Output of a DFT surrogate for possibly hypothetical materials

ML-HSE06 gives a Zn dopant on a Sc site in Sc2 Se3 [C2/m, No. 12] (remark: further charges may be stable) a transition level above valence band (+1/0) of 0.01 eV. ML-r2SCAN with HSE06 band edges predicts that N vacancy in ZnCN2 [I-42d] (remark: further charges may be stable) has a transition level above valence band (+1/0) of 3.19 eV.